These calculated values have been blurred a little, so none is exact

Calculations on a complex of a Ga_Zr substitution and a nitrogen atom occupying an oxygen site in baddeleyite (ZrO2) with approximate HSE06 (remark: the host may rearrange around N_O(+3)) yield a binding energy (attraction positive) for Ga_Zr(-1) + N_O(+3) → Ga_Zr–N_O(+2) of 2.87 eV.
With approximate HSE06, we obtain for a nitrogen atom occupying a sulfur site beside substitutional fluorine on the sulfur sublattice in 2H-MoS2 [P63/mmc] a neutral binding energy of 1.51 eV.
Calculations on an interstitial Cu atom with the Zn_Al substitutional defect as its nearest neighbour in α-Al2O3 with approximate HSE06 (remark: Zn_Al–Cu_i can rearrange into a lower defect) yield an energy gain upon Zn_Al(-1) + Cu_i(+1) → Zn_Al–Cu_i(0) of 0.52 eV.
With approximate HSE06, we obtain for a H interstitial next to an extra, interstitial H atom in bixbyite Sc2O3 a binding energy (positive if they attract) (between neutral defects) of 4.07 eV.
Calculations on Be on Si's site next to N on C's site in 4H-SiC [P63mc] with approximate HSE06 yield a charge-neutral pair binding energy of 3.95 eV.
Calculations on the Ba_Hf-Y_Hf pair in monoclinic HfO2 [P21/c] with approximate HSE06 (remark: the host may rearrange around Ba_Hf–Y_Hf(+2); the host may rearrange around Ba_Hf(+1); a lower state of Ba_Hf(+1) may be missing; the host may rearrange around Y_Hf(+1)) yield a defect-pair binding energy for Ba_Hf(+1) + Y_Hf(+1) → Ba_Hf–Y_Hf(+2) of 0.26 eV.
With approximate HSE06, we obtain for a nearest-neighbor pair of a N atom at an interstitial site and a N interstitial in wurtzite AlN a binding energy, neutral complex from neutral partners of 1.59 eV.
With approximate HSE06, we obtain for the nearest-neighbour pair of substitutional Si on the Ga site and substitutional Si on the Ga site in zinc-blende GaAs a charge-neutral pair binding energy of -1.36 eV.
With approximate HSE06, we obtain for one S atom in place of a host C atom directly beside H at an interstitial site in diamond a binding energy of the -1 complex of 1.44 eV.
With approximate HSE06, we obtain for Si at a B site beside C at a B site in bulk hexagonal BN a defect-pair binding energy for C_B(+1) + Si_B(+1) → C_B–Si_B(+2) of -0.6 eV.
With approximate HSE06, we obtain for a complex of Li occupying one Ga site and a vacancy on the N sublattice at nearest-neighbour separation in wurtzite GaN [P63mc] a binding energy of the -1 complex of 1.87 eV.
Calculations on As on the Te sublattice adjacent to a vacant Te site in zinc-blende CdTe with approximate HSE06 (remark: the host may rearrange around As_Te–v_Te(-1)) yield a binding energy (positive if they attract) (Fermi level at the conduction band's bottom) of -0.17 eV.
Calculations on N on Si's site next to interstitial O in diamond cubic Si [Fd-3m] with approximate HSE06 yield a charge-conserving binding energy for N_Si(0) + O_i(0) → N_Si–O_i(0) of 0.97 eV.
With approximate HSE06, we obtain for Nb replacing a Ti atom next to the O vacancy in anatase TiO2 [I41/amd] a binding energy (positive if they attract) (Nb_Ti(+1) + v_O(+2) → Nb_Ti–v_O(+3)) of -0.16 eV.
With approximate HSE06, we obtain for O at an interstitial site adjacent to S occupying one O site in α-quartz SiO2 (remark: S_O–O_i(+2) has rearranged away from the named sites; the host may rearrange around S_O–O_i(+2)) a reaction energy gain for S_O(+1) + O_i(+1) → S_O–O_i(+2) of 3.3 eV.
With approximate HSE06, we obtain for the Ti_In-O_i complex in bixbyite In2O3 a binding energy (positive if they attract) (Ti_In(+1) + O_i(-2) → Ti_In–O_i(-1)) of 1.58 eV.